{"compound": "V2SrF12", "space_group": "P-1, #2", "system": "native fluorine interstitial (F(i))", "method": "ML-hybrid DFT (HSE06)", "remark": "further charges may be stable", "acceptor ionization energy (0/-) [eV]": 2.96}
{"compound": "LaAuPbO", "space_group": "P4/nmm", "method": "ML-DFT (r2SCAN)", "estimated bandgap energy [eV]": 0.00}
{"compound": "Be2VN3", "space_group": "Cmc21", "system": "neutral N vacancy, N-rich", "method": "ML-DFT (r2SCAN)", "formation enthalpy [eV]": 2.92}
{"compound": "PuCuRbS3", "space_group": "Cmcm, #63", "method": "ML-r2SCAN+rVV10", "average electron effective mass [mₑ]": 7.8}
{"compound": "Pt2Sc", "space_group": "Fd-3m, #227", "system": "neutral platinum monovacancy (V(Pt)), Pt-rich", "method": "ML-DFT (r2SCAN)", "formation enthalpy [eV]": 2.05}
{"compound": "PtCeSi2", "space_group": "Cmcm, #63", "method": "ML-DFT (r2SCAN)", "estimated bandgap energy [eV]": 0.00}
{"compound": "amorphous SiO2/HfO2 stack with an oxide layer whose cations are 50% ytterbium and 50% lanthanum at a combined areal density of 10.9×10¹⁴ cm⁻²", "method": "ML-DFT (r2SCAN)", "remark": "a learned potential made the glass; this method failed a lab check; the HfO2 is largely crystalline", "threshold voltage shift [V]": -0.473}
{"compound": "(11-20) Al3AgMg2 surface", "space_group": "R-3m, #166", "method": "ML-DFT (r2SCAN)", "E_ads(O) from r2SCAN [eV]": -2.09}